To the reader: each result here is what a machine-learned model estimates the named functional would give, not a calculation or measurement. Some random noise has been added.

The surrogate r2SCAN prediction for the relaxed separation work of an interface holding Mn at 0.93 monolayer coverage between Pd(111) and wurtzite-type ZnO(10-10) (remark: not checked against measurements) is 2.41 J/m2.
The surrogate HSE06 result for the binding energy of the added interstitial of the defect in Si made by adding an interstitial Zr atom to a vacancy with two Mg on neighbouring lattice sites (remark: all defects neutral) is about 2.0 eV.
We consider a pair of adjacent defects in SiGe, ordered as zinc blende (the real alloy is random) comprising an interstitial Zr atom and Ba on the Ge sublattice (remark: all defects neutral), for which the surrogate HSE06 pairwise binding energy is about 2.22 eV.
Modelling a single Cl atom replacing Si and an extra Au atom between lattice sites on neighbouring sites in silicon with surrogate HSE06, one finds that the neutral binding energy (referenced to the two isolated neutral defects, positive if pairing is favoured) is 2.2 eV.
The surrogate HSE06 functional places the defect binding energy (pair and separate parts all uncharged, positive means bound) for Na occupying one Si site adjacent to a single As atom replacing C in 3C-SiC at 2.4 eV.
Surrogate HSE06 predicts the incremental binding energy (separate cluster and interstitial minus the combined complex, all neutral) for Si containing a single Hf interstitial attached to the vacancy-centred Sb4V cluster to be about 1.22 eV.
For a pair of adjacent defects in ZnO (P63mc) comprising Co substituting for Zn and La at a site normally held by Zn (remark: all defects neutral), surrogate HSE06 gives the defect-defect binding energy as 0.90 eV.
For the interfacial dopant segregation energy of Sr on Si(110) with a single Co interstitial at the interface (remark: an idealized interface), surrogate r2SCAN yields -2.1 eV.
With exchange and correlation described by surrogate r2SCAN, the interfacial work of separation (both surfaces relaxed, impurity retained by the one that binds it more strongly) for the Ag(111)/VSi2(11-21) (C40 structure) stack with 1.1e15 Cl atoms per square centimetre between the layers (remark: not checked against measurements) is 1.33 J/m².
The short answer is that the surrogate r2SCAN+rVV10 relaxed interfacial work of separation for Au(111)/rutile-type OsO2(110) with an amount of H equivalent to 0.22 ML between film and substrate (remark: this method has passed no lab check, and failed one on pairs that react) is 1.0 J/m2.
In surrogate HSE06, the neutral-state binding energy associated with interstitial Fe paired with a single Al atom replacing Zr at nearest-neighbour distance in HfZrO4 is 5.44 eV.
Going by surrogate HSE06, the neutral binding energy (referenced to the two isolated neutral defects, positive if pairing is favoured) for a pair of adjacent defects in diamond comprising the vanadium interstitial and the Br-on-C substitution should be about 2.6 eV.
